| compound | symmetry | case | functional | remark | (1+/0) defect level above the top of the valence band [eV] |
|---|---|---|---|---|---|
| germanium disulfide (GeS2) | P2_1/c, monoclinic | As on the Ge site | ML-r2SCAN+rVV10 with HSE06 band edges | further charges may be stable | 1.72 |
| BaSc2Si3Po10 | P2_1/m, monoclinic | Mg on the Sc site | ML-r2SCAN with HSE06 band edges | further charges may be stable | 0.01 |
| Zn2SnSiN4 | Pmn2_1, orthorhombic | Ni on the Zn site | ML-r2SCAN with HSE06 band edges | further charges may be stable | 0.79 |
| Na3AgO2 (sodium silver oxide) | Ibam, orthorhombic | Sr on the Ag site | ML-r2SCAN with HSE06 band edges | further charges may be stable | 2.04 |
| magnesium selenide (MgSe) | P6_3mc, hexagonal | I on the Se site | ML-HSE06 | further charges may be stable | 3.63 |
| NaPbB5O9 | P21/c | Pr on Pb's site | ML-DD-RSH-CAM | further charges may be stable; 4f levels left out | 5.79 |
| Cu2ScRhO4 (copper scandium rhodium oxide) | P-3m1, trigonal | Zr on the Sc site | ML-DD-RSH-CAM | further charges may be stable | 2.76 |
| Ba2SrSb4 | Fdd2 | Cr on Sb's site | ML-DD-RSH-CAM | further charges may be stable | 0.16 |
| Mg2GaSbN4 | Pmn2_1, orthorhombic | Se on the Sb site | ML-r2SCAN with HSE06 band edges | further charges may be stable | 2.44 |
| ZnCdTe2 (zinc cadmium telluride) | R3m, rhombohedral | Te on the Cd site | ML-r2SCAN+rVV10 with HSE06 band edges | further charges may be stable | 0.42 |
| tungsten disulfide (WS2) | P6_3/mmc, hexagonal | F on the S site | ML-HSE06 | further charges may be stable | 0.69 |
| KGaTe3 (potassium gallium telluride) | P2_1/c, monoclinic | Br on the Te site | ML-r2SCAN+rVV10 with HSE06 band edges | further charges may be stable | 0.82 |
| Al4Se3 (aluminum selenide) | Pnnm, orthorhombic | Si on the Al site | ML-r2SCAN with HSE06 band edges | further charges may be stable | 0.96 |
| Sr2Ca5UZn2N8 | P-1, triclinic | Ca on the Zn site | ML-HSE06 | further charges may be stable | 0.30 |
| Tl2CeBiS4 (thallium cerium bismuth sulfide) | P2/m, monoclinic | Sr on the Ce site | ML-DD-RSH-CAM | further charges may be stable | 0.56 |
| Mg2VN3 (magnesium vanadium nitride) | Cmc2_1, orthorhombic | Rh on the vanadium site | ML-DD-RSH-CAM | further charges may be stable | 1.43 |